Estimates, from a fitted model

Columns: ML-estimated elastic constant C12 [GPa]; ML-estimated thermal conductivity λ [W/mK]; ML-estimated rigidity modulus [gigapascals]
Ag0.78Mg0.22 is 78 230 26.7
Tb2.71CoMg2.29 is 30 4.2 22.3
Fe0.13Ni0.87 is 150 120 85
Cr3Te1.56As5.44 is 46 3.2 47.3
Pt3Ge is 190 1.5 59
CaMg2In2S6 is 39 1.6 22.7
Na3C is 12 18 7.2
Mg0.96Mn0.04O2H2 is 44 13 36.7
Ba3TiTe3W2O20 is 65 1.4 41.7
ordered Cs0.5Rb0.5Cl is 7.9 0.9 8.5
PrCuSn is 49 7.8 39.8
Co11Tl2 is 120 28 55
Im-3m V0.58Cr0.42 is 130 47 65
PbS2 is 57 1.5 24.9
CsK7Sn3Cl20 is 9 0.78 6.5
Fe5.5Sn1.5 is 90 16 52
Cs2AgBi0.6Ce0.4Cl6 is 18 0.34 9.4
R-3 InCl3 is 9 1.7 8.1
P3_121 MoAsC4 is 100 25 83
BeGa2O4 is 140 13 107
Pd0.97Au0.03 is 170 65 46.8
Nb0.2Mo0.8 is 160 120 111
CrCoCu is 130 27 80
PbMg0.32Nb0.68O3 is 74 1.4 54